Machine-learning estimates, not calculations

Crystal & Functional & Remark & Work of separation [J/m²] \\
\hline
Ta(110) deposited on PtCoO₂(01-12) & ML-predicted r2SCAN+rVV10 & - & 4.35 \\
Ge₂Sb₂Te₅(0001) deposited on Bi₂O₂Se(103) & ML-predicted r2SCAN+rVV10 & - & 0.37 \\
Cmcm YGe(010) on Pm-3m ScPd3(110) & ML-predicted r2SCAN+rVV10 & - & 3.46 \\
MoP(10-11) deposited on CoGa(110) & ML-predicted r2SCAN+rVV10 & - & 3.27 \\
Ti₂C(111) deposited on Pd(111) & ML-predicted r2SCAN+rVV10 & - & 5.78 \\
P21/m Nb2Se3(10-1) on Fm-3m K2Te(110) & ML-predicted r2SCAN+rVV10 & this method failed a lab check: work of separation & 0.39 \\
TiSb₂(101) deposited on MgAl₂Se₄(0001) & ML-predicted r2SCAN+rVV10 & this method failed a lab check: work of separation & 0.3 \\
Ru(0001) on Ni2Si(101) (Co2Si structure) & ML-predicted r2SCAN+rVV10 & this method has passed no lab check, and failed one on pairs that react & 4.78 \\
Cu(111) deposited on V₂C(110) (ζ-Fe2N type) & ML-predicted r2SCAN+rVV10 & this method has passed no lab check, and failed one on pairs that react & 3.38 \\
IrO₂(100) deposited on Ba₂HfS₄(110) & ML-predicted r2SCAN+rVV10 & this method failed a lab check: work of separation & 1.61 \\
Cmcm NaAlF4(010) on P63/mmc Na3As(10-10) & ML-predicted r2SCAN+rVV10 & - & 0.3 \\
Mo(110) deposited on ScAuSn(110) & ML-predicted r2SCAN+rVV10 & this method failed a lab check: work of separation & 3.76 \\